Task: estimate the ML-DFT-r2SCAN result for Y6ZrAg5 (Cmmm).
Answer: lowest of the three principal unscreened plasma energies 2.44 eV

Q: What does ML-DFT-r2SCAN give for Mn3GaNi2Pd2 (I4/mmm)?
A: The 44 component of the elastic stiffness tensor in Voigt notation is 96.6 GPa.